Approximate values from a learned model for possibly hypothetical materials

Formula & Theory & Remark & Predicted Tauc band gap [eV] \\
\hline
amorphous Ge$_{13}$Se$_{24}$Te$_{63}$ & ML-r²SCAN with HSE06's shift & a learned potential made the glass; this method failed a lab check & 0.73 \\
amorphous Pb$_{38}$Se$_{23}$W$_{39}$ & ML-r²SCAN with HSE06's shift & a learned potential made the glass; this method failed a lab check & 1.56 \\
amorphous Al$_{0.94}$La$_{0.06}$O$_x$N$_y$ (N/(N+O) = 0.77) & ML-r²SCAN with HSE06's shift & a learned potential made the glass; this method failed a lab check & 4.09 \\
amorphous Ga$_{23}$S$_8$Sb$_{13}$Se$_{56}$ & ML-r²SCAN with HSE06's shift & a learned potential made the glass; this method failed a lab check & 1.57 \\
amorphous Ge$_{30}$Se$_{32}$Si$_{38}$ & ML-r²SCAN with HSE06's shift & a learned potential made the glass; this method failed a lab check & 1.07 \\
amorphous Ge25Se35Sr29S11 & ML-r²SCAN with HSE06's shift & a learned potential made the glass; this method failed a lab check & 1.93 \\
amorphous Sn$_{0.46}$Ga$_{0.27}$Si$_{0.17}$Al$_{0.1}$O$_{1.815}$ & ML-r²SCAN with HSE06's shift & a learned potential made the glass; this method failed a lab check & 3.02 \\
amorphous Si78Y18Al4 oxide & ML-r²SCAN with HSE06's shift & a learned potential made the glass; this method failed a lab check & 6.65 \\